{"compound": "tetragonal Be2TeS", "space_group": "I-42d", "system": "nitrogen replacing tellurium", "method": "ML-HSE06", "remark": "further charges may be stable", "transition level above valence band (0/-1) [eV]": 0.13}
{"compound": "BaSbTe3", "space_group": "P21/c", "method": "ML-HSE06", "predicted band gap [eV]": 0.74}